* Mg2PaN3 (#71), N_Mg center, in the growth that favours it most: ML-r2SCAN with HSE06 band edges (remark: further charges may be stable) midgap formation energy 4.84 eV
* magnesium molybdate (MgMoO4) (#12), Fe_Mg center, in the growth that favours it most: ML-r2SCAN with HSE06 band edges (remark: further charges may be stable) midgap formation energy 0.00 eV
* manganese sulfide (MnS) (#181), Li_Mn center, in the growth that favours it most: ML-r2SCAN+rVV10 with HSE06 band edges (remark: further charges may be stable) midgap formation energy -0.03 eV
* Cd2GeAs4 (#62), H_i center: an ML model of the study of a defect (r2SCAN, against HSE06's band edges) (remark: further charges may be stable) formation energy of the defect with the Fermi level at mid-gap, under growth conditions that favour it 1.42 eV
* Li2MgSiS4 (Pmn21), In on Si's site, in the growth that favours it most: ML-r2SCAN with HSE06 band edges (remark: further charges may be stable) midgap formation energy 0.29 eV
* ZnSnP14 (#62), O_P center, in the growth that favours it most: ML-r2SCAN with HSE06 band edges (remark: further charges may be stable) midgap formation energy 1.73 eV
* GaAlSb2 (R3m), Ga on Al's site, in the growth that favours it most: ML-r2SCAN+rVV10 with HSE06 band edges (remark: further charges may be stable) midgap formation energy -0.04 eV
* Ag2BeSiTe2Se2 (#5), Se_Te center, in the growth that favours it most: ML-r2SCAN+rVV10 with HSE06 band edges (remark: further charges may be stable) midgap formation energy 0.01 eV
* cubic calcium fluoride, Pm_Ca center, in the growth that favours it most: ML-r2SCAN with HSE06 band edges (remark: further charges may be stable) midgap formation energy -2.42 eV
* BaPbTeO6 (P312), Ba vacancy, in the growth that favours it most: ML-r2SCAN with HSE06 band edges (remark: further charges may be stable) midgap formation energy 4.40 eV
* MgC20N2F28 (P-1), P on C's site: an ML model of the study of a defect (r2SCAN+rVV10, against HSE06's band edges) (remark: further charges may be stable) formation energy of the defect with the Fermi level at mid-gap, under growth conditions that favour it 3.33 eV
* CdBeGaS3 (Cm), Si on Ga's site, in the growth that favours it most: ML-r2SCAN with HSE06 band edges (remark: further charges may be stable) midgap formation energy 0.54 eV
* MgB9N (#166), H_i center, in the growth that favours it most: ML-r2SCAN with HSE06 band edges (remark: further charges may be stable) midgap formation energy 1.62 eV
* α-gallium fluoride, Mg_Ga center, in the growth that favours it most: ML-r2SCAN with HSE06 band edges (remark: further charges may be stable) midgap formation energy -0.03 eV
* CdZn4Po4Te (Imm2), P on Te's site: an ML model of the study of a defect (r2SCAN, against HSE06's band edges, with one trapped carrier's self-interaction removed) (remark: further charges may be stable) formation energy of the defect with the Fermi level at mid-gap, under growth conditions that favour it 0.25 eV
* Mg3AlP7 (#34), C_P center, in the growth that favours it most: ML-r2SCAN with HSE06 band edges (remark: further charges may be stable) midgap formation energy 2.08 eV